Machine-learning estimates, not calculations

ML-estimated r2SCAN+rVV10 gives Ag3Sn(100) (Pmmn) on a SrP(10-10) (P-62m) substrate (remark: this method failed a lab check: work of separation) a work of separation per unit area of 1.27 J/m^2.